Estimated by a model fitted to DFT

## HfO2 (Pca21), Ta on Hf's site next to interstitial Na
ML-HSE06 results
E_bind (positive = bound) for neutral pair from neutral constituents: 1.03 eV